Calculated results with some random noise added

crystal & space group & system & method & remark & result \\
\hline
m-ZrO$_{2}$ & - & vacancy–fluorine complex (v$_{\mathrm{O}}$–F$_{\mathrm{O}}$) & approximate HSE & - & (3+/2+) CTL below the CBM 1.07 eV \\
4H-SiC & - & vacancy–oxygen complex (v$_{\mathrm{Si}}$–O$_{\mathrm{C}}$) & approximate HSE & - & (-/2-) CTL above the VBM 2.1 eV \\
MoS$_{2}$ & P6$_{3}$/mmc, no. 194 & calcium interstitial migration, bulk 2H, q = +2 & approximate r²SCAN & r2SCAN's barrier changed by -0.28 eV from the smaller supercell to the larger, so it may not be converged in the cell's size & migration barrier in the (0 0 1) plane 2.07 eV \\
bixbyite In$_{2}$O$_{3}$ & - & hydrogen–gallium complex (H$_{\mathrm{i}}$–Ga$_{\mathrm{In}}$) & approximate HSE & - & complex binding energy (positive = bound) for neutral pair from neutral constituents 0.34 eV \\
wurtzite AlN & - & lithium–carbon complex (Li$_{\mathrm{Al}}$–C$_{\mathrm{N}}$) & approximate HSE & C_N–Li_Al can rearrange into a lower defect & complex binding energy (positive = bound) for E$_{F}$ at the CBM -1.84 eV \\
θ-Al2O3 & C2/m & F on O's site next to Mg on Al's site & approximate HSE & - & complex binding energy (positive = bound) for F$_{\mathrm{O}}$′ + Mg$_{\mathrm{Al}}$′ → (F$_{\mathrm{O}}$-Mg$_{\mathrm{Al}}$)′′ 0.39 eV \\
monoclinic HfO2 & P21/c & La on Hf's site next to Lu on Hf's site & approximate HSE & the host may rearrange around La_Hf–Lu_Hf(+2); the host may rearrange around La_Hf(+1) & complex binding energy (positive = bound) for La$_{\mathrm{Hf}}^{•}$ + Lu$_{\mathrm{Hf}}^{•}$ → (La$_{\mathrm{Hf}}$-Lu$_{\mathrm{Hf}}$)$^{••}$ 1.45 eV \\
beta-Ga$_{2}$O$_{3}$ & C2/m, no. 12 & hydrogen–zinc complex (H$_{\mathrm{i}}$–Zn$_{\mathrm{Ga}}$) & approximate HSE & - & complex binding energy (positive = bound) for neutral pair from neutral constituents 4.13 eV \\
wurtzite ZnO & P63mc & Li on Zn's site next to a vacancy of O & approximate HSE & Li_Zn probably holds its hole too weakly here & complex binding energy (positive = bound) for E$_{F}$ at midgap 1.44 eV \\
HfZrO$_{4}$ & Pc, no. 7 & silicon–gallium complex (Si$_{\mathrm{Hf}}$–Ga$_{\mathrm{Hf}}$), ordered alloy structure & approximate HSE & some electrons of Ga_Hf–Si_Hf(-3) may be the host's own; some electrons of Si_Hf(-2) may be the host's own & complex binding energy (positive = bound) for Ga$_{\mathrm{Hf}}$′ + Si$_{\mathrm{Hf}}$′′ → (Ga$_{\mathrm{Hf}}$-Si$_{\mathrm{Hf}}$)′′′ 0.54 eV \\
zinc-blende GaSb & F-43m & Te on Sb's site next to a vacancy of Ga & approximate HSE & - & complex binding energy (positive = bound) for neutral pair from neutral constituents 1.86 eV \\
GaAs & F$\bar{4}$3m, no. 216 & germanium interstitial migration, zinc-blende, q = 0 & approximate r²SCAN & - & three-dimensional migration energy 0.68 eV \\
HfSiO$_{4}$ & I4$_{1}$/amd, no. 141 & bromine interstitial migration, zircon-type, q = +1 & approximate HSE & - & migration barrier height along [0 0 1] 0.77 eV \\
β-Si3N4 & P63/m & O on N's site next to interstitial O & approximate HSE & the host may rearrange around O_i(-2) & complex binding energy (positive = bound) for O$_{\mathrm{N}}^{•}$ + O$_{\mathrm{i}}$′′ → (O$_{\mathrm{N}}$-O$_{\mathrm{i}}$)′ 3.15 eV \\
α-quartz SiO2 & P3221 & vacancy of Si next to interstitial Li & approximate HSE & the host may rearrange around v_Si–Li_i(0); the host may rearrange around v_Si–Li_i(-1) & (0/-) CTL above the VBM 2.6 eV \\
fluorite CaF$_{2}$ & - & hydrogen–hydrogen complex (H$_{\mathrm{i}}$–H$_{\mathrm{i}}$) & approximate HSE & - & complex binding energy (positive = bound) for H$_{\mathrm{i}}$′ + H$_{\mathrm{i}}$′ → (H$_{\mathrm{i}}$-H$_{\mathrm{i}}$)′′ -0.03 eV \\